| formula | space group | system | functional | remark | result |
|---|---|---|---|---|---|
| ErSi on Ge(111) | - | - | ML-r2SCAN with HSE06 band edges | this method failed a lab check; 4f levels left out | Schottky barrier to the conduction band 0.46 eV |
| Te10H7ClBr2O2 | P21, no. 4 | - | ML-r2SCAN+rVV10 | - | effective mass of electrons 1.00 m₀ |
| ZrCoAs | Pnma, no. 62 | (201) face | ML-DFT (r2SCAN) | - | work function 3.78 eV |
| Zr2V4Al3N3 | C2/c, no. 15 | - | ML-hybrid DFT (HSE06) | - | predicted energy band gap 0.00 eV |
| SrSn2As2(0001) deposited on Si2N2O(110) | - | - | ML-r2SCAN+rVV10 with HSE06 band edges | this method failed a lab check | Schottky barrier to the conduction band 3.94 eV |
| Mg2Sn2Te3Se3 | P21/c, no. 14 | (10-3) face | ML-DFT (r2SCAN) | - | specific surface energy 0.24 J m-2 |
| AcAuAsH | P3m1, no. 156 | - | ML-DFT (r2SCAN) | - | bulk modulus B0 78 GPa |
| Ag3CoS2 | I41/a, no. 88 | - | ML-DFT (r2SCAN) | - | static dielectric constant ε0 20.1 |
| amorphous silicon aluminum scandium oxynitride (Al/(Si+Al+Sc) = 0.22, Sc/(Si+Al+Sc) = 0.18, N/(N+O) = 0.3) | - | - | ML-DFT (r2SCAN) | a learned potential made the glass | predicted band gap including tail states 3.20 eV |
| V2C(111) (ζ-Fe2N type)/Ca(001) interface | - | - | ML-r2SCAN+rVV10 | this method failed a lab check | reversible work per unit area to separate the interface into two free surfaces 1.95 J m-2 |
| a-Si0.63Li0.27Al0.1O1.54 | - | - | ML-r2SCAN+rVV10 | a learned potential made the glass | dens. 2.33 g/cm3 |
| TaB2 on GaN(000-1) | - | - | ML-r2SCAN with HSE06 band edges | this method failed a lab check | Schottky barrier to the conduction band 0.92 eV |
| amorphous aluminum zirconium lanthanum oxynitride (Zr/(Al+Zr+La) = 0.35, La/(Al+Zr+La) = 0.13, N/(N+O) = 0.15) | - | - | ML-r2SCAN+rVV10 | a learned potential made the glass | energy of formation -3.13 eV atom⁻¹ |
| RbPbBiBr6 | P-31c | - | ML-r2SCAN and r2SCAN+rVV10 | - | static dielectric constant ε0 9.6 |
| strontium tetraborate (SrB4O7) | Pmn21, no. 31 | Be_{B} center | ML-r2SCAN with HSE06 band edges | further charges may be stable | acceptor ionization energy (0/-1) 1.82 eV |
| Cmcm VB(010) on P-31m CaSb2O6(10-12) | - | - | ML-r2SCAN+rVV10 | this method failed a lab check | work per unit area to separate the interface into two free surfaces 3.73 J m-2 |